Machine-learning estimates, not calculations

crystal	functional	remark	work of separation [J/m²]
I4/mcm Fe2B(001) on Fm-3m YP(100)	surrogate r²SCAN+rVV10	-	2.34
kesterite Cu2ZnSnS4 (100) with a chalcopyrite CaGeN2 (001) overlayer	surrogate r²SCAN+rVV10	-	1.57
orthorhombic PbO (100) with a tetragonal MoO2 (100) overlayer	surrogate r²SCAN+rVV10	this method failed a lab check: work of separation	0.5
bcc Na (110) with a hexagonal NbSe2 (0001) overlayer	surrogate r²SCAN+rVV10	-	1.48
perovskite NdScO3 (101) with an orthorhombic SrBi2Ta2O9 (100) overlayer	surrogate r²SCAN+rVV10	-	1.96
CsCl-type PrHg (100) with a hexagonal Ta5N6 (0001) overlayer	surrogate r²SCAN+rVV10	-	2.97
cubic SrF2 (111) with a B2 TiRe (110) overlayer	surrogate r²SCAN+rVV10	this method failed a lab check: work of separation	0.56
film of Pt (111) on brookite-type TiO2 (001)	surrogate r²SCAN+rVV10	this method failed a lab check: a work of adhesion's change between two substrates	1.18
C15 YPt2 (100) with a tetragonal NbAs (001) overlayer	surrogate r²SCAN+rVV10	-	3.63
cubic Cu3NbSe4 (110) with a bcc Ta (110) overlayer	surrogate r²SCAN+rVV10	this method failed a lab check: work of separation	1.92
film of CoAl (110) on corundum-type In2O3 (01−12)	surrogate r²SCAN+rVV10	this method failed a lab check: a work of adhesion's change between two substrates	2.12
perovskite CaSnO3 (100) with a cubic Pd3Sn (110) overlayer	surrogate r²SCAN+rVV10	this method failed a lab check: work of separation	1.72